Estimates, from a fitted model

For each compound: ML-estimated formation energy [eV/atom]; ML-estimated θ_D [kelvin]; ML-estimated bulk modulus B [GPa]; ML-estimated Young modulus [GPa]; ML-estimated total thermal conductivity [W/(m K)]
SrCu2(PO4)2: -2.3 410 64 85 2.79
B3Nb (No. 139): -0.60 890 249 513 67
Cu3S2: -0.27 290 89 72 2.74
cadmium mercury zinc oxide Cd2Hg0.25Zn0.75O3: -1.4 310 138 99 3.15
Ca2SnH8O8 (P21/c): -1.7 450 51 70 1.88
Y-Pd compound YPd4: -0.64 290 148 154 46.5
GdOI: -3.0 200 38.1 57 2.73
Na-Al compound NaAl3: -0.04 420 50 69 61
europium(III) bromide: -2.0 150 23.8 28.8 1.14
Sr6Zr4Bi2O17: -3.1 420 131 165 1.57
Ni-Ag compound Ni3Ag4: 0.13 280 130 120 77
Nb-Al-Cu compound NbAl0.3Cu1.7 (No. 194): -0.13 380 167 205 20.6
iron gallium oxide Fe2.9022Ga0.0898O4: -1.7 530 185 170 6.7
BGaMo: -0.36 560 223 325 27.3
Ba2Tl: -0.41 120 17.7 20.7 1.65
silver rhenium oxide Ag5ReO6: -0.73 200 67 50.1 1.01
Ce-Rh compound Ce5Rh: -0.32 140 29.3 37.2 0.83
iridium cobalt oxide Ir0.7Co0.3O2: -0.9 440 262 230 35.0
Cd2Na2O12S3: -1.7 370 46.7 62 1.94
LaBaO3: -3.2 310 93 104 2.23
CuP0.8As0.2O5.5H4: -1.4 430 44.1 64 2.49
Ca-Sc compound CaSc2: -0.04 300 38.1 47.6 26.8
lead tin iodide Pb0.4Sn0.6I2: -0.52 110 17.5 20.2 0.470
Bi4Se12Si3: -0.40 180 33.5 39.7 0.72
IN2Rb (No. 62): -0.48 140 14.9 17.6 0.99
RbSb3: -0.23 140 14.0 20.3 0.98
rhodium mononitride: 0.08 460 285 268 51
iron copper oxide Fe0.77Cu0.23O: -1.4 450 152 135 5.6
GaN2V: -0.8 690 247 372 18.5
tricopper silicide: -0.09 390 145 167 84
Ca3Li2MgO10Ta2: -3.1 490 115 170 2.00
thallium europium oxide TlEuO2: -2.3 230 83 86 2.31